According to ML-HSE06 + SOC, a GaAsSb (43.75% Sb)/InAlAs (62.5% In) heterostructure, (001) orientation, at the in-plane lattice constant of InP (remark: this method failed a lab check) has a VBM of GaAs0.5625Sb0.4375 relative to In0.625Al0.375As of 0.53 eV.

According to ML-r2SCAN+rVV10, trigonal BaZnO2 (01-12) grown on hexagonal Be (10-11), coincidence cell 2 (remark: this method failed a lab check) has an interface separation energy of 2.14 J/m².

At the ML-r2SCAN level, a film of ErSb on AlN (0001) shows an interfacial energy of 1.48 J/m².

According to ML-r2SCAN with HSE06 band edges, a vacant S site (VS) in Hg4ZnS5 [I-4] (in the growth that favours it most) (remark: further charges may be stable) has a defect formation enthalpy with the Fermi energy at midgap of 0.34 eV.

At the ML-r2SCAN with hybrid band edges level, amorphous Si0.6Mn0.4O1.22N0.52 on Si3Ge (remark: a learned potential made the glass; this method failed a lab check) shows a CBM of Si0.6Mn0.4O1.22N0.52 relative to Si3Ge of 1.69 eV.

According to ML-r2SCAN+rVV10 with HSE06 band edges, C on As's site in InAlAs2 [I-42d] (in the growth that favours it most) (remark: further charges may be stable) has a defect formation enthalpy with the Fermi energy at midgap of 1.78 eV.

At the ML-r2SCAN level, amorphous germanium-silicon-sulfur (8 at.% Ge, 6 at.% Si and 86 at.% S) (remark: a learned potential made the glass) shows an εs of 4.84.

According to ML-r2SCAN, Sc8IrRh7 [P222] has a resistivity ρ at 300 K of 7.5 micro-ohm cm.

According to ML-r2SCAN, a neutral vacant Fe site (VFe) in Mn3FeP2 [Pmc2_1] (Fe-rich) has a ΔEf of 0.83 eV.

At the ML-r2SCAN level, the (001) surface of Nb2N3Cl [C2/m] shows an IP of 7.08 eV.

At the ML-r2SCAN level, iron-nickel-boron metallic glass (78 at.% Fe, 10 at.% Ni and 12 at.% B) (remark: a learned potential made the glass; the modulus is about 15% above a fully relaxed glass's) shows a Young's modulus of elasticity of 155 GPa.

According to ML-r2SCAN, a neutral vacant O site (VO) in Ba2CuTaNb2O10 [P4/mmm] (O-rich) has a ΔEf of 4.78 eV.

At the ML-r2SCAN level, Sr3Nb deposited on a-ZrO2 (remark: a learned potential made the glass; this method failed a lab check) shows an EWF of 3.54 eV.

At the ML-r2SCAN level, Be3Pt deposited on a-HfO2, with 4.5 interfacial O atoms per nm² (remark: a learned potential made the glass; this method failed a lab check) shows an EWF of 3.76 eV.

At the ML-r2SCAN+rVV10 level, Bi2Te2SeS7 [P1] shows an incompressibility of 21.6 GPa.

At the ML-r2SCAN+rVV10 level, Rb3GaSe3 [P2_1/c] (at 300 K) shows an isotopically pure lattice thermal conductivity of 0.35 W/mK.